Estimated by a model fitted to DFT

## cubic NaCl(100) on tetragonal AgLaOS(102)
surrogate r2SCAN+rVV10 results
work of separation: 0.69 J/m²

## Fd-3m ZrW2(110) on Ia-3 Gd2O3(110)
surrogate r2SCAN+rVV10 results
remark: this method failed a lab check: work of separation
work of separation: 2.81 J/m²

## Ag(001)–B-terminated ScB2(0001) (aluminium diboride structure) interface
surrogate r2SCAN+rVV10 results
remark: this method has passed no lab check, and failed one on pairs that react
work of separation: 2.89 J/m²

## orthorhombic Ta5B6(010) on hexagonal Mo2GaC(10-10)
surrogate r2SCAN+rVV10 results
work of separation: 3.24 J/m²

## cubic PdCu3(100) on trigonal Te(10-10)
surrogate r2SCAN+rVV10 results
remark: this method failed a lab check: work of separation
work of separation: 1.87 J/m²

## hexagonal TaSi2(10-11) on tetragonal SnO2(100)
surrogate r2SCAN+rVV10 results
remark: this method failed a lab check: work of separation
work of separation: 2.43 J/m²

## tetragonal BaCu2O2(100) on orthorhombic CaNb2O4(010)
surrogate r2SCAN+rVV10 results
work of separation: 1.22 J/m²

## tetragonal Pt2Si(100) on trigonal MgI2(01-11)
surrogate r2SCAN+rVV10 results
remark: this method failed a lab check: work of separation
work of separation: 0.73 J/m²

## face-centered cubic Rh(100) on calcium ferrite-type SrIn2O4(001)
surrogate r2SCAN+rVV10 results
remark: this method failed a lab check: work of separation
work of separation: 1.99 J/m²

## orthorhombic Ni2Si(001) on monoclinic HfSe3(10-1)
surrogate r2SCAN+rVV10 results
remark: this method failed a lab check: work of separation
work of separation: 1.81 J/m²

## cubic Rb2S(110) on α-Li3N(10-10)
surrogate r2SCAN+rVV10 results
work of separation: 0.44 J/m²

## α-V3S(110) on cubic Li2Te(110)
surrogate r2SCAN+rVV10 results
remark: this method failed a lab check: work of separation
work of separation: 0.89 J/m²